Estimated by a model fitted to DFT

{"compound": "hafnium dioxide (HfO2)", "space_group": "#29", "system": "lanthanum dopant on a hafnium site adjacent to iron in an interstitial position", "method": "ML-HSE06 hybrid DFT", "remark": "shallow levels aren't counted", "trap depth Ec − Et (+1/0) [eV]": 3.24}